These calculated values have been blurred a little, so none is exact

A calcium–vacancy defect pair (Ca_Ga–V_Ga) in beta-Ga₂O₃ (#12) was studied in approximate HSE06 hybrid DFT (remark: Ca_Ga–v_Ga can rearrange into a lower defect; v_Ga can rearrange into a lower defect), where its pair binding energy for (Ca_Ga-V_Ga)¹⁻ formed from Ca_Ga¹⁻ + V_Ga⁰ (> 0 is attractive) equals 1.09 eV.
Within approximate HSE06 hybrid DFT, interstitial N in monoclinic HfO2 (P21/c) (remark: N_i can rearrange into a lower defect) is found to have a (3+/2+) thermodynamic transition level above the valence band edge of 0.61 eV.
Be on Si's site next to N on C's site in 4H-SiC (P63mc) was studied in approximate HSE06 hybrid DFT, where its pair binding energy for Fermi energy at the conduction band edge (> 0 is attractive) equals 1.6 eV.
Within approximate r2SCAN meta-GGA, titanium hopping between interstitial positions in indium phosphide (InP) (+4 charge state) is found to have a three-dimensional migration energy of 2.47 eV.
Within approximate HSE06 hybrid DFT, hydrogen hopping between interstitial positions in gallium phosphide (GaP) (-1 charge state) is found to have a three-dimensional migration energy of 1.39 eV.
C migration by the interstitial mechanism in BN (F-43m) (zinc-blende, charge 0) was studied in approximate HSE06 hybrid DFT, where its three-dimensional migration energy equals 1.96 eV.
Interstitial C next to interstitial O in diamond cubic Si (Fd-3m) was studied in approximate HSE06 hybrid DFT, where its pair binding energy for (Cᵢ-Oᵢ)¹⁺ formed from Cᵢ¹⁺ + Oᵢ⁰ (> 0 is attractive) equals 1.66 eV.
Within approximate HSE06 hybrid DFT, Be migration by the interstitial mechanism in Ge (Fd-3m) (diamond-cubic, charge +2) is found to have a three-dimensional migration energy of 0.11 eV.